Estimates for ideal, clean interfaces

ML-predicted r2SCAN+rVV10 gives Nb(100) on top of ZrSi(010) a work of separation of 3.51 J/m².
ML-predicted r2SCAN+rVV10 predicts that FeRh(100) on top of Ti3AlC2(0001) has a work of separation of 4.04 J/m².
ML-predicted r2SCAN+rVV10 predicts that YbSi2(11-20) on top of Be(0001) has a work of separation of 1.72 J/m².
ML-predicted r2SCAN+rVV10 gives the interface between Os(0001) and Li3PO4(110) (remark: this method failed a lab check: a work of adhesion's change between two substrates) a work of separation of 0.79 J/m².
ML-predicted r2SCAN+rVV10 predicts that Fe2O3(10-11) on top of BaTiF6(01-12) has a work of separation of 0.8 J/m².
ML-predicted r2SCAN+rVV10 predicts that Cmc21 BaMgF4(010) on I-42d CdSnP2(110) has a work of separation of 0.57 J/m².
ML-predicted r2SCAN+rVV10 gives Cu(111) on Na2O(111) (antifluorite structure) (remark: this method failed a lab check: a work of adhesion's change between two substrates) a work of separation of 0.6 J/m².
ML-predicted r2SCAN+rVV10 predicts that the interface between V(110) and YPO4(100) (remark: this method failed a lab check: a work of adhesion's change between two substrates) has a work of separation of 1.28 J/m².